Calculated results with some random noise added

At the approximate HSE06 level, the C_Si substitutional defect in the first coordination shell of S substituting for O in α-quartz SiO2 (remark: C_Si–S_O can rearrange into a lower defect) shows a binding energy of the +1 complex of 1.24 eV. At the approximate HSE06 level, Mg on Ga's site next to interstitial Li in ZB GaAs shows a complex binding energy with E_F at mid-gap of 0.5 eV. According to approximate HSE06, a nearest-neighbor pair of a vacancy on the N site and C substituting for N in zinc-blende BN (remark: C_N–v_N can rearrange into a lower defect; v_N can rearrange into a lower defect) has an association energy for C_N(-1) + v_N(-1) → C_N–v_N(-2) of -0.84 eV. At the approximate HSE06 level, O substituting for N paired with O at a N site in wurtzite GaN shows a pair binding energy for a Fermi level at the valence band's top of -0.48 eV. At the approximate HSE06 level, the V_O defect in the first coordination shell of the F-on-O substitution in orthorhombic Si2N2O shows a binding energy (positive if they attract) (F_O(+1) + v_O(+2) → F_O–v_O(+3)) of -0.9 eV. At the approximate HSE06 level, Mg occupying one Zn site and the V_In defect on neighbouring sites in crystalline InGaZnO4, with Ga and Zn ordered in rows (remark: the host may rearrange around Mg_Zn–v_In(0); Mg_Zn–v_In can rearrange into a lower defect; the host may rearrange around v_In(0)) shows a binding energy evaluated at the valence band's top of -0.19 eV. At the approximate HSE06 level, La occupying one Hf site next to Li at an interstitial site in monoclinic HfO2 (remark: some electrons of La_Hf–Li_i(-1) may be the host's own) shows a binding energy associated with La_Hf(-1) + Li_i(0) → La_Hf–Li_i(-1) of -0.2 eV. According to approximate HSE06, gallium in place of one cadmium atom beside chlorine replacing a tellurium atom in zinc-blende CdTe has a binding energy of the neutral pair of 0.93 eV.